Estimated by a model fitted to DFT

According to ML-HSE06, a pair made of substitutional Li on the W site and a vacancy on the Se sublattice in 2H-Se$_2$W has a pair binding energy for Li$_\text{W}$′′′ + V$_\text{Se}^{×}$ → (Li$_\text{W}$-V$_\text{Se}$)′′′ (energy cost of separating the pair) of 0.76 eV.
At the surrogate HSE06 level, a pair made of substitutional Al on the Mo site and a vacancy on the Mo sublattice in 2H-MoS$_2$ shows a pair binding energy for neutral defects (energy cost of separating the pair) of 1.17 eV.